Estimates, from a fitted model

Take the ML-estimated Young's modulus of Cu₃Ge₄ to be 110 GPa.